Surrogate-model predictions

At the surrogate r²SCAN level, W migration by the vacancy mechanism in SiC [F-43m] (3C, on Si's site, paired with a vacancy of Si, charge +2) shows a migration barrier of 5.52 eV.